Surrogate-model predictions

Task: estimate the estimated r²SCAN+rVV10 result for Im-3m W(110) on Fd-3m TiW(100) [bcc (100)].
Answer: work of separation 4.99 J/m^2

Q: What does estimated r²SCAN+rVV10 give for cubic GaSb (111)A covered by cubic CuI (111)A?
A: The work of separation is 0.54 J/m^2.

Q: What does estimated r²SCAN+rVV10 give for hexagonal SrP (10-10) covered by hexagonal AlB2 (0001) (remark: this method failed a lab check: work of separation)?
A: The work of separation is 1.67 J/m^2.

Task: estimate the estimated r²SCAN+rVV10 result for P-6m2 NbN(10-10) on Pm-3n Nb3Au(110).
Answer: work of separation 4.31 J/m^2

Q: What does estimated r²SCAN+rVV10 give for rhombohedral Ga3PO7 (11-20) covered by hexagonal BeO (11-20)?
A: The work of separation is 1.65 J/m^2.

Q: What does estimated r²SCAN+rVV10 give for orthorhombic Fe3Al2Si4 (001) covered by fcc Au (100)?
A: The work of separation is 2.94 J/m^2.

Task: estimate the estimated r²SCAN+rVV10 result for R3m NiS(11-20) on F-43m ZnS(100) (remark: this method failed a lab check: work of separation).
Answer: work of separation 0.58 J/m^2

Task: estimate the estimated r²SCAN+rVV10 result for P-4m2 InGaAs2(001) [zincblende (100)] on Fd-3m MgRh2O4(100).
Answer: work of separation 2.75 J/m^2

Task: estimate the estimated r²SCAN+rVV10 result for Pm-3m CoGa(110) on P-6m2 WC(10-10).
Answer: work of separation 3.74 J/m^2

Task: estimate the estimated r²SCAN+rVV10 result for mullite-type Bi2Al4O9 (001) covered by orthorhombic BaTiO3 (010).
Answer: work of separation 0.5 J/m^2

Task: estimate the estimated r²SCAN+rVV10 result for rhombohedral YOF (01-12) covered by tetragonal Ti4O5 (101) (remark: this method failed a lab check: work of separation).
Answer: work of separation 1.86 J/m^2

Q: What does estimated r²SCAN+rVV10 give for orthorhombic CaH2 (100) covered by cubic SrF2 (111)?
A: The work of separation is 0.66 J/m^2.

Q: What does estimated r²SCAN+rVV10 give for P4/mmm CuAu(101) on Pm-3m CuAu3(100)?
A: The work of separation is 2.75 J/m^2.

Q: What does estimated r²SCAN+rVV10 give for Fd-3m Si(110) on Cmc21 Ge2ON2(110)?
A: The work of separation is 2.24 J/m^2.

Task: estimate the estimated r²SCAN+rVV10 result for hexagonal BaAg5 (0001) covered by orthorhombic YSi (010).
Answer: work of separation 1.68 J/m^2

Task: estimate the estimated r²SCAN+rVV10 result for perovskite YCrO3 (110) covered by C15 NdMg2 (111) (remark: this method failed a lab check: work of separation).
Answer: work of separation 2.4 J/m^2

Task: estimate the estimated r²SCAN+rVV10 result for rhombohedral Bi2Te3 (0001) covered by cubic Co2MnGa (110) (remark: this method failed a lab check: work of separation).
Answer: work of separation 1.02 J/m^2

Q: What does estimated r²SCAN+rVV10 give for hexagonal K3Sb (0001) covered by CsCl-type TmTl (111) (remark: this method failed a lab check: work of separation)?
A: The work of separation is 0.7 J/m^2.

Task: estimate the estimated r²SCAN+rVV10 result for α-CdP2 (100) covered by orthorhombic Hf3AlN (001) (remark: this method failed a lab check: work of separation).
Answer: work of separation 1.87 J/m^2

Task: estimate the estimated r²SCAN+rVV10 result for cubic RuGe (110) covered by orthorhombic Si2CN4 (100).
Answer: work of separation 1.25 J/m^2

Q: What does estimated r²SCAN+rVV10 give for Tl(0001) on YF3(010) (β-YF3 structure) (remark: this method failed a lab check: a work of adhesion's change between two substrates)?
A: The work of separation is 0.31 J/m^2.

Q: What does estimated r²SCAN+rVV10 give for hexagonal Hf (0001) covered by orthorhombic VB (001)?
A: The work of separation is 5.21 J/m^2.

Task: estimate the estimated r²SCAN+rVV10 result for cubic BaZrO3 (100) covered by hexagonal NbN (10-12) (remark: this method failed a lab check: work of separation).
Answer: work of separation 2.48 J/m^2

Q: What does estimated r²SCAN+rVV10 give for cubic FeNi3 (110) covered by TaN (10-11) (P-62m)?
A: The work of separation is 3.34 J/m^2.